| Formula | Symmetry | Functional | Predicted Eg [eV] |
|---|---|---|---|
| Ge4Se7Cl2 | C2 | ML-DFT-HSE06 | 2.60 |
| SnTaO4 | Pnc2 | ML-DFT-HSE06 | 2.80 |
| MnS₃O₉ | Cc, #9 | ML-DFT-HSE06 | 4.16 |
| AgBr | P6222 | ML-HSE06+D3 | 2.01 |
| BaLaAuSe₂O | Cmcm, #63 | ML-DFT-HSE06 | 2.21 |
| MgAlGa₂SnB₃₁N₃₆ | Pmmn, #59 | ML-DFT-HSE06 | 4.03 |
| Zr₄Ti₂VCu₂F₃ | Cmmm, #65 | ML-DFT-HSE06 | 0.00 |
| ordered SrZnTe₀.₅S₁.₅ | Cc, #9 | ML-DFT-HSE06 | 2.69 |
| TlCa2CoO5 | Ima2 | ML-DFT-HSE06 | 1.86 |
| Ba₂YSn₂ | C2/m, #12 | ML-DFT-HSE06 | 0.00 |
| PbSn₂O₄ | P4₂/mbc, #135 | ML-DFT-HSE06 | 1.83 |
| In₂Ta₃Te₆ | R32, #155 | ML-DFT-HSE06 | 0.00 |